- PrAcS$_3$ (praseodymium actinium sulfide) [Cmcm, No. 63], for T = 300 K: ML-r2SCAN meta-GGA percentage of κ$_{lat}$ carried by phonon coherences 7
- Ba$_2$InAlO$_5$ (barium indium aluminum oxide) [Cmc2$_1$, No. 36], for T = 300 K: ML-r²SCAN+rVV10 percentage of κ$_{lat}$ carried by phonon coherences 12
- Ag$_2$CdGeSe$_2$Te$_2$ [Fmm2, No. 42], for T = 300 K: ML-r²SCAN+rVV10 percentage of κ$_{lat}$ carried by phonon coherences 21
- AlNbMoO$_7$ (aluminum niobium molybdenum oxide) [P$\bar{1}$, No. 2], for T = 300 K: ML-r2SCAN meta-GGA percentage of κ$_{lat}$ carried by phonon coherences 24
- BaO$_9$TeW$_2$ [P2$_1$, No. 4], for T = 300 K: ML-r2SCAN meta-GGA percentage of κ$_{lat}$ carried by phonon coherences 30
- Ba$_3$S$_3$Se [P2$_1$/m, No. 11], for T = 300 K: ML-r²SCAN+rVV10 percentage of κ$_{lat}$ carried by phonon coherences 7
- Na$_2$Sr$_3$P$_4$ (sodium strontium phosphide) [P$\bar{1}$, No. 2], for T = 300 K: ML-r²SCAN+rVV10 percentage of κ$_{lat}$ carried by phonon coherences 10
- BaBiTaO$_6$ (barium bismuth tantalum oxide) [P$\bar{3}$1c, No. 163], for T = 300 K: ML-r2SCAN meta-GGA percentage of κ$_{lat}$ carried by phonon coherences 9
- YVO4 [I41/a], at 300 K: ML-r2SCAN meta-GGA percentage of κ$_{lat}$ carried by phonon coherences 5
- Mg$_5$NiN$_4$ (magnesium nickel nitride) [Pna2$_1$, No. 33], for T = 300 K: ML-r2SCAN meta-GGA percentage of κ$_{lat}$ carried by phonon coherences 11
- Sr$_4$CuMoO$_8$ (strontium copper molybdenum oxide) [C2/m, No. 12], for T = 300 K: ML-r²SCAN+U percentage of κ$_{lat}$ carried by phonon coherences 21
- Sc2HgO4 [C2/m], at 300 K: ML-r2SCAN meta-GGA percentage of κ$_{lat}$ carried by phonon coherences 6
- KZr2(PO4)3 [R-3c], at 300 K: ML-r2SCAN meta-GGA percentage of κ$_{lat}$ carried by phonon coherences 46
- NbON [P21/c], at 300 K: ML-r2SCAN meta-GGA percentage of κ$_{lat}$ carried by phonon coherences 2
- BaCrO$_3$ (barium chromium oxide) [C222$_1$, No. 20], for T = 300 K: ML-r²SCAN+U percentage of κ$_{lat}$ carried by phonon coherences 13
- Nb$_2$O$_5$ (niobium oxide) [C2/m, No. 12], for T = 300 K: ML-r2SCAN meta-GGA percentage of κ$_{lat}$ carried by phonon coherences 6
- Bi$_2$Ga$_2$Fe$_2$O$_9$ (bismuth gallium iron oxide) [Pbam, No. 55], for T = 300 K: ML-r2SCAN meta-GGA percentage of κ$_{lat}$ carried by phonon coherences 10
- GaAs$_5$ (gallium arsenide) [Pbam, No. 55], for T = 300 K: ML-r²SCAN+rVV10 percentage of κ$_{lat}$ carried by phonon coherences 2
- Sr3Ca6Mn7O19 [Pnna], at 300 K: ML-r²SCAN+U percentage of κ$_{lat}$ carried by phonon coherences 24
- Sb$_2$Se$_5$ [I4/m, No. 87], for T = 300 K: ML-r²SCAN+rVV10 percentage of κ$_{lat}$ carried by phonon coherences 15
- Sr2DyAlTe5 [Cmc21], at 300 K: ML-r²SCAN+rVV10 percentage of κ$_{lat}$ carried by phonon coherences 9
- AlSnO(BO3) [Pnma], at 300 K: ML-r2SCAN meta-GGA percentage of κ$_{lat}$ carried by phonon coherences 5
- Sc2TeO6 [P321], at 300 K: ML-r2SCAN meta-GGA percentage of κ$_{lat}$ carried by phonon coherences 7
- MgInGaSb$_4$ (magnesium indium gallium antimonide) [P2$_1$, No. 4], for T = 300 K: ML-r2SCAN meta-GGA percentage of κ$_{lat}$ carried by phonon coherences 3